Compound & Symmetry & Case & Functional & Remark & Result \\
\hline
SnCd2Pr(1 0 3) & No. 123 & - & an ML model of the study of adsorption in HSE06 (starting from r2SCAN+rVV10's structures) & - & adsorption energy of H by HSE06 -0.11 eV \\
single-layer HfSe2 contacted by VN (100) & - & - & ML-r2SCAN+rVV10 & - & unrelaxed work of separation 0.64 J/m² \\
amorphous C16H59O10Ta15 (2.083 g/cc) & - & - & ML-DFT-r2SCAN & a learned potential made the glass & static dielectric constant 10.2 \\
Sr3SnP3 & P21/c & (011) surface, from the bulk band edges & ML-DFT-HSE06 & - & ionization potential 3.17 eV \\
Cu3CoAl4O8(0 1 0) & No. 5 & - & ML-r2SCAN+rVV10 & - & ionization potential 4.56 eV \\
Pb12Co3S6O38 & No. 7 & at 300 kelvin & ML-DFT-r2SCAN & - & isotopically pure lattice thermal conductivity 0.65 W/(m K) \\
GaAs (110) contacted by Zr2Cu & - & - & ML-DFT-r2SCAN & - & interface energy -0.83 J/m² \\
Ba0.6Zr0.4O1.4/Ga2AsP heterojunction & - & - & ML-r2SCAN with hybrid band edges & a learned potential made the glass; this method failed a lab check & electron barrier 1.27 eV \\
tetragonal BiOF (001)/monoclinic InGa3N4 (010) [wurtzite (11-20)] heterojunction & - & - & ML-r2SCAN+rVV10 with HSE06 band edges & - & valence offset (film less substrate) -2.10 eV \\
MgAgScTe3 & No. 11 & at 300 kelvin & ML-r2SCAN+rVV10 & - & isotopically pure lattice thermal conductivity 0.95 W/(m K) \\
Pt2MgBa2(2 0 1) & No. 15 & - & an ML model of the study of adsorption in HSE06 (starting from r2SCAN's structures) & - & adsorption energy of H by HSE06 -0.59 eV \\
AcI3(0001) & No. 176 & - & ML-r2SCAN+rVV10 & - & surface energy 0.17 J/m² \\
NpRh6O12(0001) & No. 148 & - & ML-DFT-r2SCAN & - & ionization potential 5.61 eV \\
Cu2MgTe2 & P-3m1 & - & ML-r2SCAN+rVV10 & without LO-TO splitting & top optical phonon 212 cm⁻¹ \\
ZnMg2TeO6(01-12) & No. 146 & - & ML-r2SCAN+U+rVV10 & - & ionization potential 6.45 eV \\
Nd2HfS5 & P4/ncc & - & ML-r2SCAN, with HSE06's ε∞ & - & static permittivity 18.6 \\